ML estimates for materials that may not exist:

Calculations on tetragonal Sc₅SiAsS₆ in P4mm with ML-r2SCAN+rVV10 yield a compression modulus of 87 GPa. Calculations on triclinic TiCd₇Hg₈Te₈S₈ in P1 with ML-DFT (r2SCAN) yield a compression modulus of 45.8 GPa. Calculations on cubic TiK₂F₆ in Fm3̄m with ML-r2SCAN+rVV10 yield a compression modulus of 28.1 GPa. Calculations on monoclinic Ta₃AlBi₂O₁₂ in P2₁/c with ML-r2SCAN+rVV10 yield a compression modulus of 146 GPa. With ML-r2SCAN+rVV10, we obtain for rhombohedral RhTe₆Br₃ in R3̄c a compression modulus of 23.2 GPa. Calculations on rhombohedral CoTh₃CsSb₄ in R3̄c with ML-DFT (r2SCAN) yield a compression modulus of 38.7 GPa. With ML-DFT (r2SCAN), we obtain for Cu(HSO3)2 in P21/c a compression modulus of 24.8 GPa. Calculations on monoclinic BiPb₂RbLi₈O₁₂ in C2 with ML-DFT (r2SCAN) yield a compression modulus of 67 GPa.